Wherever a method is named below, the value is a machine-learned estimate of what it would give, not a calculation or measurement. Some random noise has been added.

Turning to a single Mg atom replacing Ge at the Er3Si5 (AlB2 type with ordered vacancies)/Ge (110) interface (remark: an idealized interface), the ML-DFT (r2SCAN) segregation energy (best interface site versus semiconductor bulk, negative values favour pile-up) amounts to -2.1 eV.
System: the Al3Sc (111)/B-terminated HfB2 (0001) interface after the addition of H at 12.7 atoms per nm² (remark: this method has passed no lab check, and failed one on pairs that react); functional: ML-r2SCAN+rVV10; work of separation (relaxed, with the impurity staying on whichever surface gives the lower energy): about 1.0 J/m^2.
At the ML-hybrid DFT (HSE06) level, the complex binding energy for neutral defects (> 0 is attractive) for Ru$_{Ge}$-Sc$_{Si}$ in zinc blende SiGe (ordered alloy structure) is 1.6 eV.
We consider Mo at an interstitial site at the interface of Si (001) with an overlayer of Er2Pt (relaxed from COD 1524412) (remark: an idealized interface), for which the ML-DFT (r2SCAN) dopant segregation energy (best interface site relative to the semiconductor interior, negative if the interface is preferred) is -2.5 eV.
With exchange and correlation described by ML-hybrid DFT (HSE06), the binding energy E_b for neutral pair from neutral constituents (isolated defects minus complex) for a Zr atom occupying an Al lattice site next to a Mn atom occupying an Al lattice site in rhombohedral LAO is 0.57 eV.
Modelling Ga-site Zr next to a Hf interstitial in wurtzite GaN (P6₃mc) with ML-hybrid DFT (HSE06), one finds that the pair binding energy (positive means attraction) for neutral pair from neutral constituents is 0.28 eV.
Method: ML-DFT (r2SCAN); property: segregation energy (negative when the best interface site is more stable than a site inside the semiconductor); structure: Al on a host lattice site sitting between the Sc0.6La0.4O1.5 film and the Si (001) surface (remark: an idealized interface; a learned potential made the glass); value: -1.00 eV.
